ML-r²SCAN gives amorphous La74Hf26 oxide (remark: a learned potential made the glass) a low-frequency dielectric constant of 24.7.

ML-r²SCAN predicts that amorphous Si65Mo35 oxide (remark: a learned potential made the glass) has a low-frequency dielectric constant of 5.84.

ML-r²SCAN gives amorphous hafnium titanium oxide (Hf0.87Ti0.13O2) (remark: a learned potential made the glass) a low-frequency dielectric constant of 20.2.

ML-r²SCAN gives amorphous boron indium lutetium oxide (In/(B+In+Lu) = 0.34, Lu/(B+In+Lu) = 0.29) (remark: a learned potential made the glass) a low-frequency dielectric constant of 11.7.

ML-r²SCAN gives amorphous Si64Nb20P16 oxide (remark: a learned potential made the glass) a low-frequency dielectric constant of 5.67.

ML-r²SCAN gives a-Si–Te–S (44 at.% Si, 14 at.% Te and 42 at.% S) (remark: a learned potential made the glass) a low-frequency dielectric constant of 6.83.

ML-r²SCAN gives a-Si–Te–S (45 at.% Si, 6 at.% Te and 49 at.% S) (remark: a learned potential made the glass) a low-frequency dielectric constant of 6.35.

ML-r²SCAN predicts that a-Ca–Ge–Se (12 at.% Ca, 33 at.% Ge and 55 at.% Se) (remark: a learned potential made the glass) has a low-frequency dielectric constant of 12.3.

ML-r²SCAN gives a-SiBZnOx (Si:B:Zn = 56:35:9) (remark: a learned potential made the glass) a low-frequency dielectric constant of 4.16.

ML-r²SCAN predicts that a-Nb–B–C–H (9 at.% Nb, 63 at.% B, 15 at.% C and 13 at.% H, density 2.484 g/cm³) (remark: a learned potential made the glass) has a low-frequency dielectric constant of 16.1.

ML-r²SCAN gives a-ZrGaNbOx (Zr:Ga:Nb = 51:34:15) (remark: a learned potential made the glass) a low-frequency dielectric constant of 19.5.

ML-r²SCAN gives a-Ti–Hf–Se (45 at.% Ti, 38 at.% Hf and 17 at.% Se) (remark: a learned potential made the glass) a low-frequency dielectric constant of 17.5.

ML-r²SCAN gives a-InSnAlOx (In:Sn:Al = 68:24:8) (remark: a learned potential made the glass) a low-frequency dielectric constant of 15.4.

ML-r²SCAN gives a-HfSiBaOx (Hf:Si:Ba = 58:22:20) (remark: a learned potential made the glass) a low-frequency dielectric constant of 13.5.

ML-r²SCAN gives a-Si-La-B-O-N (cation ratio Si:La:B = 48:28:24, N/(N+O) = 0.54) (remark: a learned potential made the glass) a low-frequency dielectric constant of 12.7.

ML-r²SCAN gives amorphous Hf88Ti6Sb6 oxynitride with 47% N (remark: a learned potential made the glass) a low-frequency dielectric constant of 25.2.

ML-r²SCAN gives amorphous Al74Si13N7Sr6 oxide (remark: a learned potential made the glass) a low-frequency dielectric constant of 8.2.

ML-r²SCAN predicts that a-BSiGeOx (B:Si:Ge = 38:35:27) (remark: a learned potential made the glass) has a low-frequency dielectric constant of 4.15.

ML-r²SCAN gives amorphous Si81Fe19 oxynitride with 55% N (remark: a learned potential made the glass) a low-frequency dielectric constant of 7.8.

ML-r²SCAN gives a-ZnSiOx (Zn:Si = 55:45) (remark: a learned potential made the glass) a low-frequency dielectric constant of 7.9.

ML-r²SCAN gives a-ZnSnWOx (Zn:Sn:W = 70:22:8) (remark: a learned potential made the glass) a low-frequency dielectric constant of 14.9.

ML-r²SCAN predicts that amorphous Si58La22Ca11P9 oxide (remark: a learned potential made the glass) has a low-frequency dielectric constant of 8.8.

ML-r²SCAN gives a-HfBTaOx (Hf:B:Ta = 67:19:14) (remark: a learned potential made the glass) a low-frequency dielectric constant of 16.2.

ML-r²SCAN gives a-Si-Ca-O-N (cation ratio Si:Ca = 80:20, N/(N+O) = 0.38) (remark: a learned potential made the glass) a low-frequency dielectric constant of 7.7.